Estimates for ideal, clean interfaces

Within surrogate r2SCAN+rVV10, the fcc Cu(111)/hexagonal TaSi2(10-10) interface is found to have an ideal work of separation of 3.04 J m⁻².